formula  space group  functional  Drude plasma energy ħΩ_p [eV]
YCu<sub>3</sub>Zn<sub>4</sub>O<sub>12</sub>  C2/m  ML-r2SCAN+U  1.51